1. Ca3Lu3CuO9 (calcium lutetium copper oxide) (P3m1): ML-r²SCAN+U FM stabilisation energy against the most favourable competing order -3 meV per magnetic atom
2. BGe2Ni4Y (P4/mbm): ML-DFT (r2SCAN) FM stabilisation energy against the most favourable competing order 0 meV per magnetic atom
3. InMoGe3 (indium molybdenum germanide) (R-3): ML-r²SCAN+U FM stabilisation energy against the most favourable competing order -2 meV per magnetic atom
4. Sc3Co3GaGe2 (P-62m): ML-DFT (r2SCAN) FM stabilisation energy against the most favourable competing order -46 meV per magnetic atom
5. La4Mo3O35Si10 (R-3c): ML-r²SCANh FM stabilisation energy against the most favourable competing order 0 meV per magnetic atom
6. Fe4SiTl3 (Fmmm): ML-revTPSS FM stabilisation energy against the most favourable competing order 3 meV per magnetic atom
7. Co34NiPt2U12Zn14 (P-62m): ML-DFT (r2SCAN) FM stabilisation energy against the most favourable competing order -3 meV per magnetic atom
8. Ni2Fe4O9 (P-3m1): ML-r²SCAN+rVV10 FM stabilisation energy against the most favourable competing order -183 meV per magnetic atom